Output of a DFT surrogate for real and hypothetical materials:

## Co1 O6 Ra2 W1 in Fm-3m, #225, (Co_W + W_Co) defect complex, charge: 0
ML-r²SCAN+U results
ΔE for site exchange of a nearby atom pair: 3.59 eV

## Sc6FeIr5 in Immm, Fe and Ir on each other's sites, charge: 0
ML-r²SCAN results
ΔE for site exchange of a nearby atom pair: -0.06 eV

## Cr1 Er3 S6 in Pnnm, #58, (Cr_Er + Er_Cr) defect complex, charge: 0
ML-r²SCAN results
ΔE for site exchange of a nearby atom pair: 2.48 eV

## LiNbO3-type MgGeO3, (Ge_Mg + Mg_Ge) defect complex, charge: 0
ML-r²SCAN results
ΔE for site exchange of a nearby atom pair: 1.25 eV